- KTl2YBr6 (R3): ML-r²SCAN+rVV10 ΔE(VB1–VB2) 0.109 eV
- (N2H6)2(N2H5)2(Si6O18) (P-1): ML-r²SCAN+rVV10 ΔE(VB1–VB2) 0.017 eV
- KSr₃Br₇ (Cm): ML-r²SCAN+rVV10 ΔE(VB1–VB2) 0.026 eV
- Cs₃ScV₂O₈ (P-3m1): ML-r2SCAN ΔE(VB1–VB2) 0.001 eV
- Fr₂SeO₂F₄ (C2/m): ML-r2SCAN ΔE(VB1–VB2) 0.039 eV
- CdAlSbTe (Cc): ML-r²SCAN+rVV10 ΔE(VB1–VB2) 0.035 eV
- Ra₂MgF₆ (I4/mmm): ML-r2SCAN ΔE(VB1–VB2) 0.000 eV
- GaScF6 (C2/m): ML-r²SCAN+rVV10 ΔE(VB1–VB2) 0.027 eV
- C₁₆Na₁₃F₃O₅Te (P-1): ML-r²SCAN+rVV10 ΔE(VB1–VB2) 0.030 eV
- SrRh₂TeO₆ (R3): ML-r2SCAN ΔE(VB1–VB2) 0.339 eV
- BaSbF₇ (Pa-3): ML-r2SCAN ΔE(VB1–VB2) 0.000 eV
- Cs₂TiF₆ (P6₃mc): ML-r2SCAN ΔE(VB1–VB2) 0.000 eV